Estimates for ideal, clean interfaces

1. Bi2O2Te(112) with a Mo2B(101) overlayer: ML-estimated r²SCAN+rVV10 (remark: this method failed a lab check: work of separation) work of interfacial separation 2.48 J/m2
2. Th2N2Te(103) with a tetragonal BaTiO3(210) overlayer: ML-estimated r²SCAN+rVV10 work of interfacial separation 2.04 J/m2
3. P4/mmm TaRu(101) on P-3m1 Sc2C(10-10): ML-estimated r²SCAN+rVV10 work of interfacial separation 2.82 J/m2
4. MgAu(100) with a LaPd3(100) overlayer: ML-estimated r²SCAN+rVV10 work of interfacial separation 3.15 J/m2
5. ZnSiN2(010) with a W5Si3(101) overlayer: ML-estimated r²SCAN+rVV10 (remark: this method failed a lab check: work of separation) work of interfacial separation 2.92 J/m2
6. Pnma Pt3Ge2(101) on P-6m2 WC(10-11): ML-estimated r²SCAN+rVV10 work of interfacial separation 3.24 J/m2
7. GaAs(110) with a BiPO4(10-10) overlayer: ML-estimated r²SCAN+rVV10 work of interfacial separation 0.36 J/m2
8. Rh(001)/SiO2(001) (α-cristobalite structure) stack: ML-estimated r²SCAN+rVV10 (remark: this method failed a lab check: a work of adhesion's change between two substrates) work of separation (WoS) 2.19 J/m2
9. RbTbSe2(10-14) with a Zn3Mo2O9(001) overlayer: ML-estimated r²SCAN+rVV10 work of interfacial separation 0.63 J/m2
10. Im-3m V(100) on Fm-3m Fe3Si(100): ML-estimated r²SCAN+rVV10 work of interfacial separation 5.01 J/m2
11. K2SO4(100) with a Pt(110) overlayer: ML-estimated r²SCAN+rVV10 (remark: this method failed a lab check: work of separation) work of interfacial separation 0.34 J/m2
12. Ag(001)/Ni2B(101) (CuAl2 structure) stack: ML-estimated r²SCAN+rVV10 (remark: this method has passed no lab check, and failed one on pairs that react) work of separation (WoS) 2.69 J/m2
13. Ru(10-10) with a Zr3Te(110) overlayer: ML-estimated r²SCAN+rVV10 work of interfacial separation 5.21 J/m2
14. ZnGa2Se4(100) with a Cu3TaSe4(100) overlayer: ML-estimated r²SCAN+rVV10 work of interfacial separation 0.37 J/m2
15. MgF2(110) with a CoSi(100) overlayer: ML-estimated r²SCAN+rVV10 (remark: this method failed a lab check: work of separation) work of interfacial separation 0.66 J/m2
16. PbTi3O7(001) with an Ag3AsS4(010) overlayer: ML-estimated r²SCAN+rVV10 work of interfacial separation 0.61 J/m2
17. Pd16S7(110) with a V2C(110) overlayer: ML-estimated r²SCAN+rVV10 work of interfacial separation 4.72 J/m2
18. Imma Zn2SnO4(100) [spinel (110)] on P21/c NdSe2(10-2): ML-estimated r²SCAN+rVV10 work of interfacial separation 1.18 J/m2
19. Fm-3m Au(100) on P-62m CaAgP(10-10): ML-estimated r²SCAN+rVV10 (remark: this method failed a lab check: work of separation) work of interfacial separation 2.14 J/m2
20. CuAu3(111) with a V2GaC(0001) overlayer: ML-estimated r²SCAN+rVV10 work of interfacial separation 4.46 J/m2
21. NdZn(110) with a Ti6O(0001) overlayer: ML-estimated r²SCAN+rVV10 work of interfacial separation 2.95 J/m2
22. SrCl2(111) with an YPt3(111) overlayer: ML-estimated r²SCAN+rVV10 (remark: this method failed a lab check: work of separation) work of interfacial separation 0.52 J/m2
23. LuS(100) with a tetragonal YSi2(103) overlayer: ML-estimated r²SCAN+rVV10 work of interfacial separation 1.39 J/m2
24. C2/c LiTa3O8(110) on I4/mmm Ba2ZrS4(001): ML-estimated r²SCAN+rVV10 work of interfacial separation 0.48 J/m2
25. Im-3m V(110) on Ama2 Sr2GeSe4(100): ML-estimated r²SCAN+rVV10 (remark: this method failed a lab check: work of separation) work of interfacial separation 2.29 J/m2
26. ZrSe3(101) with a Cu(100) overlayer: ML-estimated r²SCAN+rVV10 (remark: this method failed a lab check: work of separation) work of interfacial separation 1.43 J/m2
27. TiRu(110) with a Ti6O(0001) overlayer: ML-estimated r²SCAN+rVV10 work of interfacial separation 4.83 J/m2
28. Ca3PN(110) with a SrF2(110) overlayer: ML-estimated r²SCAN+rVV10 work of interfacial separation 0.72 J/m2
29. Pm-3m Fe4N(110) on Fm-3m InTe(110): ML-estimated r²SCAN+rVV10 work of interfacial separation 1.88 J/m2
30. Sr3P2O8(01-12) with a ScB12(110) overlayer: ML-estimated r²SCAN+rVV10 (remark: this method failed a lab check: work of separation) work of interfacial separation 1.9 J/m2
31. ZrTe2(0001) with a MgPd(111) overlayer: ML-estimated r²SCAN+rVV10 work of interfacial separation 1.17 J/m2
32. NbGe2(10-10) with a ScNi2(110) overlayer: ML-estimated r²SCAN+rVV10 work of interfacial separation 4.09 J/m2